| crystal | symmetry | case | functional | remark | result |
|---|---|---|---|---|---|
| melt-quenched amorphous Ge0.77Mg0.23O1.77 | - | - | ML-r²SCAN | a learned potential made the glass | dielectric constant κ (static) 8 |
| rhombohedral Cr2(GeN2)3 | No. 167 | (01-12) facet | ML-r²SCAN | - | VBM depth below vacuum 5.1 eV |
| triclinic Ca3MgB2I6O22 | No. 2 | - | ML-DD-r2SCANH with spin-orbit coupling | - | predicted Eg 6.2 eV |
| orthorhombic Hf7GeB7 | No. 63 | - | ML-PBEsol with spin–orbit coupling | - | room-temperature resistivity 28 uOhm cm |